Surrogate-model predictions for materials that may not exist.

an ML model of the study of adsorption in HSE06 (starting from r2SCAN's structures) run on La2Ga7Mg (P-4m2), (112) surface finished: adsorption energy of CO by HSE06 = -0.62 eV
ML-RPBE run on V6Rh5Ir(112) surface (C2/m, No. 12) finished: adsorption energy of H by RPBE = -0.71 eV
an ML model of the study of adsorption in HSE06 (starting from r2SCAN's structures) run on Y6NiIn2(10-10) surface (P-62m, No. 189) finished: adsorption energy of CO by HSE06 = -2.81 eV
ML-RPBE run on Ti13Si4B22(113) surface (Pmmm, No. 47) finished: adsorption energy of O by RPBE = -1.77 eV
ML-RPBE run on Nb2Ru5Ge(121) surface (Pbam, No. 55) finished: adsorption energy of Cl by RPBE = -1.63 eV
ML-r²SCAN run on Ti4GeN3(10-10) surface (P6_3/mmc, No. 194) finished: adsorption energy of NH3 by r2SCAN = -1.03 eV
an ML model of the study of adsorption in HSE06 (starting from r2SCAN's structures) run on Co3Mo4PdSe16 (P4/nmm), (001) surface finished: adsorption energy of S by HSE06 = 1.06 eV
an ML model of the study of adsorption in HSE06 (starting from r2SCAN's structures) run on MoRuSe6 (Fdd2), (110) surface finished: adsorption energy of H by HSE06 = -0.14 eV
ML-r²SCAN run on Ir2TiZn (Fm-3m), (110) surface finished: adsorption energy of H by r2SCAN = -0.94 eV
an ML model of the study of adsorption in HSE06+D4 (starting from r2SCAN's structures) run on LiBe2AlTe4(001) surface (I-42m, No. 121) finished: adsorption energy of H2O by HSE06+D4 = -1.16 eV
ML-r²SCAN run on MoMn2(0001) surface (P6_3/mmc, No. 194) finished: adsorption energy of H by r2SCAN = -0.82 eV
ML-RPBE run on U2Al9N5(0001) surface (R-3, No. 148) finished: adsorption energy of C by RPBE = 2.56 eV
ML-RPBE run on Re7MnSb16(0001) surface (P-6m2, No. 187) finished: adsorption energy of C by RPBE = 2.87 eV
ML-r²SCAN run on CaAg(SO4)2(1-10) surface (P-1, No. 2) finished: adsorption energy of C by r2SCAN = 3.95 eV
ML-RPBE run on CaYAg6(011) surface (Imm2, No. 44) finished: adsorption energy of CH3 by RPBE = 0.71 eV
ML-r²SCAN run on Y2Cu17(11-20) surface (R-3m, No. 166) finished: adsorption energy of NH3 by r2SCAN = -1.16 eV
ML-RPBE run on Ir2Si3 (Pmn21), (110) surface finished: adsorption energy of C by RPBE = 2.91 eV
ML-RPBE run on Zr5As2Po4(20-1) surface (C2/m, No. 12) finished: adsorption energy of H by RPBE = 0.16 eV
ML-RPBE run on FePt3Zn(31-2) surface (C2/c, No. 15) finished: adsorption energy of N by RPBE = 0.63 eV
ML-RPBE run on Mg5Ag(0001) surface (P-6m2, No. 187) finished: adsorption energy of OH by RPBE = -1.40 eV
ML-r²SCAN run on Sr2Rh3Ge2(001) surface (Pmma, No. 51) finished: adsorption energy of H by r2SCAN = -0.73 eV
ML-RPBE run on Sc4Ir3Sr(111) surface (P4/mmm, No. 123) finished: adsorption energy of C by RPBE = 1.75 eV
an ML model of the study of adsorption in HSE06+D4 (starting from r2SCAN's structures) run on ordered Sr0.5Ba1.5Sn0.5Si0.5(0001) surface (R-3m, No. 166) finished: adsorption energy of O by HSE06+D4 = -0.99 eV
ML-RPBE run on V3Ru(111) surface (Fm-3m, No. 225) finished: adsorption energy of O by RPBE = -2.27 eV
ML-RPBE run on Mg2Rh10H(010) surface (Cmm2, No. 35) finished: adsorption energy of H by RPBE = -0.55 eV
ML-RPBE run on SrLa2Ru(01-15) surface (R3m, No. 160) finished: adsorption energy of S by RPBE = -2.99 eV
ML-r²SCAN run on Y2Zn3Si(011) surface (Pmc2_1, No. 26) finished: adsorption energy of N by r2SCAN = -1.69 eV
ML-r²SCAN run on Nb2V2CoNi (Amm2), (111) surface finished: adsorption energy of S by r2SCAN = -3.55 eV
ML-RPBE run on AlV2O4(001) surface (C2/m, No. 12) finished: adsorption energy of H by RPBE = -0.45 eV
ML-RPBE run on Fe3Co7(110) surface (C2/m, No. 12) finished: adsorption energy of N by RPBE = -0.35 eV
ML-RPBE run on MgZn4Ge2(100) surface (I4/mcm, No. 140) finished: adsorption energy of H by RPBE = 0.16 eV
ML-r²SCAN run on A15 Nb3Au(100) surface finished: adsorption energy of Cl by r2SCAN = -2.70 eV